Estimated by a model fitted to DFT

NbSi2(10-10)/hexagonal Co(0001) was studied in ML-predicted r2SCAN+rVV10, where its work of separation equals 4.06 J/m². Within ML-predicted r2SCAN+rVV10, Pd(001) on Ta-ended TaN(0001) (tungsten carbide structure) (remark: this method has passed no lab check, and failed one on pairs that react) is found to have a work of separation of 5.88 J/m².